Rough figures, taken from calculations and perturbed at random

Formula & Symmetry & Case & Theory & Remark & Result \\
\hline
HfO2 & Pca21 & Si at a Hf site next to a Ta atom occupying a Hf site & approximate HSE06 & some electrons of Si_Hf–Ta_Hf(-7) may be the host's own; Si_Hf–Ta_Hf(-7) may not be converged; some electrons of Ta_Hf(-5) may be the host's own; Ta_Hf(-5) may not be converged & binding energy (positive if they attract) (Si_Hf(-2) + Ta_Hf(-5) → Si_Hf–Ta_Hf(-7)) -0.96 eV \\
wurtzite AlN & - & Ge on the Al sublattice next to substitutional Ca on the Al site & approximate HSE06 & - & E_B (neutral) 4.79 eV \\
3C-SiC & - & complex of N replacing a C atom and an O_C substitution & approximate HSE06 & - & binding energy with the Fermi level at the conduction band's bottom 0.02 eV \\
θ-Al2O3 & - & F on O's site next to a vacancy of O & approximate HSE06 & - & +3/+1 thermodynamic level (from VBM) 2.22 eV \\